These calculated values have been blurred a little, so none is exact.

This section concerns the complex formed by zirconium at the hafnium position and strontium at the hafnium position in orthorhombic hafnium oxide (HfO2) (Pca2_1, orthorhombic), whose metastable charge-state transition level (−/2−) under the CBM in approximate HSE06 is about 4.67 eV.
Property: energy of segregation to the interface from within Si0.5Ge0.5; system: C substituting for Ge or Si at the Si0.5Ge0.5/Si(110) heterointerface (1.19×10¹⁴/cm²) (remark: the alloy is an ordered stand-in); approximate HSE06 value: -0.11 eV.
For reference, the approximate HSE06 shift in band alignment of Al0.25Ga0.75N with respect to GaN for Cl as an interstitial at the interface of Al0.25Ga0.75N on GaN(0001) (2.85×10¹⁴ per cm²) (remark: a nearly equal site gives another shift) is about 1.2 eV.
Turning to a film of MgS(100) [Fm-3m] on SrBi2Ta2O9(100) [Cmc2_1], the approximate r2SCAN+rVV10 with HSE06 band edges ΔEv (MgS relative to SrBi2Ta2O9) amounts to about 1.20 eV.
Evaluating the 3D migration barrier for C migration by the interstitial mechanism in SrTiO3 (I4/mcm, tetragonal, charge +4) with approximate HSE06 gives 2.57 eV.
This section concerns the complex formed by titanium at the hafnium position and fluorine at the oxygen position in monoclinic hafnium oxide (P2_1/c, monoclinic), whose acceptor ionization energy (0/−) in approximate HSE06 is about 4.92 eV.
Approximate HSE06 puts the pair binding energy (positive means attraction) for (C_{O}-Y_{Zr})••••• from C_{O}•••••• + Y_{Zr}′ for the complex formed by yttrium at the zirconium position and carbon at the oxygen position in baddeleyite (zirconia) (remark: C_O–Y_Zr(+5) may not be converged; C_O(+6) may not be converged) at 1.08 eV.
Approximate r2SCAN+rVV10 with HSE06 band edges ΔEv (WSi2N4 relative to PtTeSe) for the PtTeSe/WSi2N4 vdW heterojunction (remark: this method failed a lab check: barrier for holes): about -0.20 eV.
